Values estimated by a neural network

trigonal LaCoTeO6 in P312, no. 149, Te-site P (P_Te); ML-r²SCAN+rVV10 with HSE06 band edges (remark: further charges may be stable); (-1/0) thermodynamic transition level above the valence band edge: 1.6 eV
crystalline ScZrN2/a-HfO2 interface; ML-DFT (r2SCAN) (remark: a learned potential made the glass; this method failed a lab check); gate electrode EWF: 3.4 eV